# Output of a DFT surrogate for materials that may not exist (not first-principles results)

β-Al0.5In0.25Ga1.25O3/β-Al1.25In0.25Ga0.5O3 on β-AlIn0.25Ga0.75O3(010)
functional: an ML model of a dielectric-dependent hybrid + spin-orbit coupling
remark: this method failed a lab check
electron barrier from the first layer into the second: 0.53 eV

β-Al1.5Ga0.5O3/β-Al1.25Ga0.75O3 on β-Ga2O3(010)
functional: an ML model of a dielectric-dependent hybrid + spin-orbit coupling
remark: this method failed a lab check
electron barrier from the first layer into the second: -0.17 eV